{"formula": "iridium (Ir)", "sg": "Fm-3m", "case": "single gallium impurity atom", "xc": "ML-DFT-r2SCAN", "heat of solution ΔH_sol from the pure element [eV]": -0.46}
{"formula": "scandium (Sc)", "sg": "P6/mmm", "case": "single magnesium impurity atom", "xc": "ML-DFT-r2SCAN", "heat of solution ΔH_sol from the pure element [eV]": 0.01}
{"formula": "fcc germanium", "case": "single cobalt impurity atom", "xc": "ML-DFT-r2SCAN", "heat of solution ΔH_sol from the pure element [eV]": 0.88}
{"formula": "titanium (Ti)", "sg": "P6_3/mmc", "case": "single tantalum impurity atom", "xc": "ML-DFT-r2SCAN", "heat of solution ΔH_sol from the pure element [eV]": 0.33}